Estimated by a model fitted to DFT

[surrogate r²SCAN+rVV10] hexagonal TaB2(10-12) on fluorite-type PtIn2(110): work per unit area to separate the interface into two free surfaces = 2.64 J/m2
[surrogate r²SCAN+rVV10] cubic BP(100) on cubic BaTe(100): work per unit area to separate the interface into two free surfaces = 0.98 J/m2
[surrogate r²SCAN+rVV10] hexagonal WB2(0001) on tetragonal ZrO2(001) (remark: this method failed a lab check: work of separation): work per unit area to separate the interface into two free surfaces = 2.45 J/m2
[surrogate r²SCAN+rVV10] CoAl(110) on TaB(111) (CrB structure) (remark: this method has passed no lab check, and failed one on pairs that react): reversible work per unit area to separate the interface into two free surfaces = 4.17 J/m2
[surrogate r²SCAN+rVV10] bcc Ta(100) on cubic SnTe(100) (remark: this method failed a lab check: work of separation): work per unit area to separate the interface into two free surfaces = 2.64 J/m2
[surrogate r²SCAN+rVV10] tetragonal Ti3Ge(101) on palmierite-type Ba3V2O8(0001) (remark: this method failed a lab check: work of separation): work per unit area to separate the interface into two free surfaces = 1.25 J/m2
[surrogate r²SCAN+rVV10] hcp Os(0001) on cementite-type Cr3C(001): work per unit area to separate the interface into two free surfaces = 6.54 J/m2
[surrogate r²SCAN+rVV10] I4/mmm MoSi2(110) on R-3m RbLaO2(0001) (remark: this method failed a lab check: work of separation): work per unit area to separate the interface into two free surfaces = 0.47 J/m2
[surrogate r²SCAN+rVV10] Be(0001) on LaAlO3(11−20) (rhombohedral perovskite structure) (remark: this method failed a lab check: a work of adhesion's change between two substrates): reversible work per unit area to separate the interface into two free surfaces = 1.26 J/m2
[surrogate r²SCAN+rVV10] Fd-3m Ti2C(100) on Pmmn TaNi3(010): work per unit area to separate the interface into two free surfaces = 5.12 J/m2
[surrogate r²SCAN+rVV10] trigonal CaMg2As2(10-11) on cubic CdS(100): work per unit area to separate the interface into two free surfaces = 0.9 J/m2
[surrogate r²SCAN+rVV10] Al3Sc(111) coating on N-terminated Ti3AlN(001) (remark: this method has passed no lab check, and failed one on pairs that react): reversible work per unit area to separate the interface into two free surfaces = 2.46 J/m2
[surrogate r²SCAN+rVV10] orthorhombic PdSi(101) on orthorhombic La4O4Se3(100) (remark: this method failed a lab check: work of separation): work per unit area to separate the interface into two free surfaces = 0.69 J/m2
[surrogate r²SCAN+rVV10] fcc Pd(111) on cubic NiAl(110): work per unit area to separate the interface into two free surfaces = 4.12 J/m2
[surrogate r²SCAN+rVV10] NaTl-type LiGa(111) on cubic NaCl(100) (remark: this method failed a lab check: work of separation): work per unit area to separate the interface into two free surfaces = 0.4 J/m2
[surrogate r²SCAN+rVV10] Fm-3m Co2MnGe(110) on Cmc21 HfGeTe4(010) (remark: this method failed a lab check: work of separation): work per unit area to separate the interface into two free surfaces = 1.17 J/m2
[surrogate r²SCAN+rVV10] Pm-3m YMg(100) on Cmcm TiSi2(010): work per unit area to separate the interface into two free surfaces = 3.02 J/m2
[surrogate r²SCAN+rVV10] cubic Li2Te(110) on tetragonal AgInS2(101): work per unit area to separate the interface into two free surfaces = 0.82 J/m2
[surrogate r²SCAN+rVV10] tetragonal MnGa(001) on ilmenite-type CaSnO3(10-14) (remark: this method failed a lab check: work of separation): work per unit area to separate the interface into two free surfaces = 2.03 J/m2
[surrogate r²SCAN+rVV10] rhombohedral Ni3S2(01-12) on hexagonal WN(0001): work per unit area to separate the interface into two free surfaces = 3.79 J/m2
[surrogate r²SCAN+rVV10] bcc Nb(100) on tetragonal Nb5Si3(100): work per unit area to separate the interface into two free surfaces = 4.36 J/m2
[surrogate r²SCAN+rVV10] Fm-3m LaSb(100) on Pm-3m Ca3PN(110) (remark: this method failed a lab check: work of separation): work per unit area to separate the interface into two free surfaces = 0.59 J/m2
[surrogate r²SCAN+rVV10] cementite-type Cr3C(001) on orthorhombic ScAlN2(110) [wurtzite (10-10)] (remark: this method failed a lab check: work of separation): work per unit area to separate the interface into two free surfaces = 3.72 J/m2
[surrogate r²SCAN+rVV10] Cmcm YSi(010) on P42/mnm MnO2(100) (remark: this method failed a lab check: work of separation): work per unit area to separate the interface into two free surfaces = 3.42 J/m2